Q: What does ML-r2SCAN meta-GGA give for amorphous yttrium lanthanum tantalum oxide (La/(Y+La+Ta) = 0.34, Ta/(Y+La+Ta) = 0.27) (remark: a learned potential made the glass)?
A: The formation energy is -3.41 eV/atom.

Task: estimate the ML-r2SCAN meta-GGA result for Cs2BaAu4 intermetallic in P-43n.
Answer: bulk modulus 17.5 GPa

Q: What does ML-r2SCAN meta-GGA give for the C49-TiSi2/Ga2AsSb (110) metal-semiconductor junction?
A: The interface energy is 1.01 J/m².

Q: What does ML-r2SCAN meta-GGA give for the (611) surface of Ba4Te3 in I-43d?
A: The surface energy is 0.45 J/m².

Q: What does ML-r2SCAN meta-GGA give for the (130) face of Dy2Ru3Ge5 (dysprosium ruthenium germanide) in Ibam?
A: The work function is 4.10 eV.

Task: estimate the ML-HSE06 with spin-orbit coupling where it matters, over all directions result for C2H8N10O4 in P21/c.
Answer: mean electron effective mass 8.3 electron masses

Q: What does ML-r2SCAN with hybrid band edges give for amorphous Si0.8B0.2O1.63N0.18 on GaN (remark: a learned potential made the glass; this method failed a lab check)?
A: The electron barrier is 4.07 eV.

Q: What does ML-r2SCAN meta-GGA give for the (102) face of BaCdSbBr in P4/nmm?
A: The ionization potential is 3.83 eV.

Task: estimate the ML-r2SCAN+rVV10 result for the (010) face of NaSiNbO5 in P21/c.
Answer: surface energy 1.06 J/m²

Task: estimate the ML model of the study of adsorption in HSE06+D4 (starting from r2SCAN's structures) result for the (10-14) face of Ti3C2Bi2 in R-3m.
Answer: adsorption energy of N by HSE06+D4 -0.42 eV

Task: estimate the ML-r2SCAN, from the Fermi surface result for BaPt2Al intermetallic in Pnma.
Answer: mean plasma frequency 3.23 eV

Task: estimate the ML-r2SCAN meta-GGA result for the Vac_Pd^{×} defect in NaPd3InSn intermetallic in P3m1 (Pd-rich conditions).
Answer: formation energy 0.88 eV

Task: estimate the ML-r2SCAN meta-GGA result for HfPO3N in P41.
Answer: mean electron effective mass 2.22 electron masses

Q: What does ML-r2SCAN meta-GGA give for CrMg2Pd3 intermetallic in Cmmm?
A: The plasma frequency is 3.44 eV.

Q: What does ML-RPBE give for the (110) face of As5S4 in I4/m?
A: The adsorption energy of H by RPBE is 0.23 eV.

Task: estimate the ML-HSE06 + spin-orbit coupling result for the InGaAs (In content 50%)–In0.0625Al0.1875Ga0.75As heterointerface grown on InP(001) (remark: this method failed a lab check).
Answer: electron barrier from the first layer into the second 0.32 eV